A fitted model's guesses for known or invented materials.

ML-hybrid DFT (HSE06) predicts that antisite Mg on the Ga sublattice in AgGaMg2S4 [Pmn21, No. 31] (remark: further charges may be stable) has a transition level above valence band (0/-1) of 0.48 eV. ML-DD-RSH-CAM gives C on S's site in Cu2HgSiSe3S [Cm] (remark: further charges may be stable) a transition level above valence band (0/-1) of 0.85 eV. ML-r²SCAN with HSE06 band edges predicts that Ge at the B position in B2Ba2MgO6 [R-3m, No. 166] (remark: further charges may be stable) has a transition level above valence band (0/-1) of 3.06 eV. ML-r²SCAN+rVV10 with HSE06 band edges gives Si at the P position in AsCdPSn [I212121, No. 24] (remark: further charges may be stable) a transition level above valence band (0/-1) of 0.08 eV. ML-r²SCAN+rVV10 with HSE06 band edges predicts that Mg at the In position in ClInS4Sb2 [C2/m, No. 12] (remark: further charges may be stable) has a transition level above valence band (0/-1) of 0.09 eV. ML-r²SCAN with HSE06 band edges gives Cr on Sn's site in Hf3SnO8 [Immm] (remark: further charges may be stable) a transition level above valence band (0/-1) of 2.02 eV. ML-DD-RSH-CAM predicts that interstitial H in Ag8O7SSr4 [Amm2, No. 38] (remark: further charges may be stable) has a transition level above valence band (0/-1) of 2.57 eV. ML-r²SCAN with HSE06 band edges gives antisite Rb on the At sublattice in As4AtO6Rb [P6/mmm, No. 191] (remark: further charges may be stable) a transition level above valence band (0/-1) of 2.28 eV. ML-hybrid DFT (HSE06) gives F at the Se position in Cu2KNbSe4 [Ama2, No. 40] (remark: further charges may be stable) a transition level above valence band (0/-1) of 2.10 eV. ML-r²SCAN+rVV10 with HSE06 band edges gives interstitial H in I6Tl2W [P21/c, No. 14] (remark: further charges may be stable) a transition level above valence band (0/-1) of 1.01 eV. ML-r²SCAN+rVV10 with HSE06 band edges predicts that Ge vacancy in Sn11GeSe24 [P-3m1] (remark: further charges may be stable) has a transition level above valence band (0/-1) of 0.92 eV. ML-r²SCAN+rVV10 with HSE06 band edges predicts that C on Bi's site in Ca2BiF [P21/c] (remark: further charges may be stable) has a transition level above valence band (0/-1) of 0.44 eV. ML-hybrid DFT (HSE06) predicts that N on S's site in Fr2Ga2SeS3 [C2] (remark: further charges may be stable) has a transition level above valence band (0/-1) of 1.35 eV. ML-hybrid DFT (HSE06) gives Cd on In's site in CdInPS [P1] (remark: further charges may be stable) a transition level above valence band (0/-1) of 0.11 eV. ML-r²SCAN with HSE06 band edges predicts that Cl at the O position in pyrite-type zinc peroxide (remark: further charges may be stable) has a transition level above valence band (0/-1) of 1.57 eV. ML-r²SCAN+rVV10 with HSE06 band edges gives O at the Cl position in beryllium chloride [Ibam, No. 72] (remark: further charges may be stable) a transition level above valence band (0/-1) of 2.65 eV. ML-hybrid DFT (HSE06) predicts that Sn at the Mg position in H4K2Mg [I4/mmm, No. 139] (remark: further charges may be stable) has a transition level above valence band (0/-1) of 4.16 eV. ML-hybrid DFT (HSE06) gives Na at the Mg position in Al2MgSe4 [R-3m, No. 166] (remark: further charges may be stable) a transition level above valence band (0/-1) of 0.33 eV. ML-DD-RSH-CAM gives a Se vacancy in ordered Mg0.6Hg0.4Se [C2, No. 5] (remark: further charges may be stable) a transition level above valence band (0/-1) of 2.48 eV. ML-hybrid DFT (HSE06) predicts that N at the O position in In3O6Sc [Ia-3, No. 206] (remark: further charges may be stable) has a transition level above valence band (0/-1) of 1.99 eV. ML-r²SCAN+rVV10 with HSE06 band edges gives O at the As position in As4CdMgSn2 [I-4, No. 82] (remark: further charges may be stable) a transition level above valence band (0/-1) of 0.52 eV. ML-hybrid DFT (HSE06) gives interstitial Sn in Ra6SnO8 [Fm-3m] (remark: further charges may be stable) a transition level above valence band (0/-1) of 2.83 eV. ML-r²SCAN+rVV10 with HSE06 band edges gives Ag vacancy in Ag2HgSiTe2Po2 [C2] (remark: further charges may be stable) a transition level above valence band (0/-1) of 0.03 eV. ML-hybrid DFT (HSE06) gives a Te vacancy in Ba14Be8Na2Se2Te21 [P1, No. 1] (remark: further charges may be stable) a transition level above valence band (0/-1) of 2.44 eV. ML-hybrid DFT (HSE06) predicts that N at the O position in Ba4O10PtTi2 [Cmce, No. 64] (remark: further charges may be stable) has a transition level above valence band (0/-1) of 1.69 eV. ML-r²SCAN+rVV10 with HSE06 band edges gives Pb on Bi's site in BiCuS2 [Pnma] (remark: further charges may be stable) a transition level above valence band (0/-1) of 0.02 eV. ML-hybrid DFT (HSE06) predicts that P at the Te position in tellurium dioxide [C2/c, No. 15] (remark: further charges may be stable) has a transition level above valence band (0/-1) of 1.14 eV. ML-r²SCAN with HSE06 band edges gives Al on C's site in C [Fd-3m] (remark: further charges may be stable) a transition level above valence band (0/-1) of 1.11 eV. ML-r²SCAN with HSE06 band edges gives Zr at the Pr position in FO17Pr5Se3Si2 [P-1, No. 2] (remark: further charges may be stable; 4f levels left out) a transition level above valence band (0/-1) of 3.71 eV. ML-hybrid DFT (HSE06) predicts that F at the O position in BaC4Mg3O12 [R32, No. 155] (remark: further charges may be stable) has a transition level above valence band (0/-1) of 4.03 eV. ML-r²SCAN with HSE06 band edges gives F at the O position in magnesium selenite [Pnma, No. 62] (remark: further charges may be stable) a transition level above valence band (0/-1) of 3.73 eV. ML-hybrid DFT (HSE06) predicts that Li at the Ca position in AsBi2Ca6P [P21/c, No. 14] (remark: further charges may be stable) has a transition level above valence band (0/-1) of 0.17 eV.